Estimates for ideal, clean interfaces

When cubic HoHg(100) on top of trigonal HfS2(0001) is calculated with estimated r2SCAN+rVV10 (remark: this method failed a lab check: work of separation), the work per unit area to separate the interface into two free surfaces is 2.16 J/m^2.
When Fm-3m Ni(100) on P-3m1 Pd3P2S8(0001) is calculated with estimated r2SCAN+rVV10 (remark: this method failed a lab check: work of separation), the work per unit area to separate the interface into two free surfaces is 1.24 J/m^2.
We ran estimated r2SCAN+rVV10 on cubic LaSe(100) on top of cubic AlSb(110) (remark: this method failed a lab check: work of separation) and found that its work per unit area to separate the interface into two free surfaces is 0.98 J/m^2.
When rhombohedral NaHoS2(0001) on top of orthorhombic GeSe(100) is calculated with estimated r2SCAN+rVV10, the work per unit area to separate the interface into two free surfaces is 0.34 J/m^2.
When tetragonal TiAl(110) on top of cubic Ca(111) is calculated with estimated r2SCAN+rVV10, the work per unit area to separate the interface into two free surfaces is 1.62 J/m^2.
We ran estimated r2SCAN+rVV10 on cubic Co(110) on top of cubic PrCd(111) and found that its work per unit area to separate the interface into two free surfaces is 3.31 J/m^2.
We ran estimated r2SCAN+rVV10 on orthorhombic Cu3Al(100) on top of tetragonal RuO2(100) and found that its work per unit area to separate the interface into two free surfaces is 2.65 J/m^2.
When cubic ZrIr3(100) on top of hexagonal Tm(10-10) is calculated with estimated r2SCAN+rVV10, the work per unit area to separate the interface into two free surfaces is 4.92 J/m^2.
When cubic Nb(110) on top of hexagonal Er(0001) is calculated with estimated r2SCAN+rVV10, the work per unit area to separate the interface into two free surfaces is 3.23 J/m^2.
We ran estimated r2SCAN+rVV10 on NiAl(110) on CaZrO3(001) (orthorhombic perovskite structure) (remark: this method failed a lab check: a work of adhesion's change between two substrates) and found that its reversible work per unit area to separate the interface into two free surfaces is 1.35 J/m^2.
We ran estimated r2SCAN+rVV10 on rhombohedral Bi(0001) on top of tetragonal BiOBr(001) (remark: this method failed a lab check: work of separation) and found that its work per unit area to separate the interface into two free surfaces is 0.31 J/m^2.
When I41md NbAs(101) on Fd-3m TiW(111) [bcc (111)] is calculated with estimated r2SCAN+rVV10, the work per unit area to separate the interface into two free surfaces is 3.6 J/m^2.
We ran estimated r2SCAN+rVV10 on cubic Ta(100) on top of cubic BAs(100) (remark: this method failed a lab check: work of separation) and found that its work per unit area to separate the interface into two free surfaces is 4.55 J/m^2.
We ran estimated r2SCAN+rVV10 on tetragonal Ba3In2O6(001) on top of hexagonal CaAgAs(10-10) and found that its work per unit area to separate the interface into two free surfaces is 1.19 J/m^2.
We ran estimated r2SCAN+rVV10 on cubic Bi2Ru2O7(111) on top of cubic Cu(110) and found that its work per unit area to separate the interface into two free surfaces is 1.95 J/m^2.
When P6/mmm AlB2(0001) on F-43m ZnS(110) is calculated with estimated r2SCAN+rVV10 (remark: this method failed a lab check: work of separation), the work per unit area to separate the interface into two free surfaces is 0.62 J/m^2.
When hexagonal MoC(10-10) on top of tetragonal InPS4(100) is calculated with estimated r2SCAN+rVV10 (remark: this method failed a lab check: work of separation), the work per unit area to separate the interface into two free surfaces is 1.29 J/m^2.
When orthorhombic Ti9Se2(100) on top of cubic Rh2P(111) is calculated with estimated r2SCAN+rVV10, the work per unit area to separate the interface into two free surfaces is 4.05 J/m^2.
When hexagonal Ta2AlC(0001) on top of monoclinic Pd7Se2(10-1) is calculated with estimated r2SCAN+rVV10, the work per unit area to separate the interface into two free surfaces is 4.67 J/m^2.
We ran estimated r2SCAN+rVV10 on MoB(110) (α-MoB type) with a Ga(010) overlayer (remark: this method has passed no lab check, and failed one on pairs that react) and found that its reversible work per unit area to separate the interface into two free surfaces is 2.52 J/m^2.
We ran estimated r2SCAN+rVV10 on tetragonal TiGa3(112) on top of tetragonal CoPt(101) and found that its work per unit area to separate the interface into two free surfaces is 3.88 J/m^2.
We ran estimated r2SCAN+rVV10 on rhombohedral NaTlO2(10-14) on top of hexagonal GaN(10-10) and found that its work per unit area to separate the interface into two free surfaces is 1.41 J/m^2.
We ran estimated r2SCAN+rVV10 on Pbam Ti9Se2(010) on P63/mmc Sr(10-11) and found that its work per unit area to separate the interface into two free surfaces is 1.44 J/m^2.
When P6/mmm TaB2(10-12) on P-4m2 HgCdTe2(112) [zincblende (110)] is calculated with estimated r2SCAN+rVV10 (remark: this method failed a lab check: work of separation), the work per unit area to separate the interface into two free surfaces is 2 J/m^2.